# Machine-learning estimates for known or invented materials (not first-principles results)

BaSrGe4 (Immm)
functional: ML-r2SCAN meta-GGA
estimated E_gap: 0.0 eV

CuIrO2 (P-1, triclinic)
functional: ML-r2SCAN meta-GGA
estimated E_gap: 0.0 eV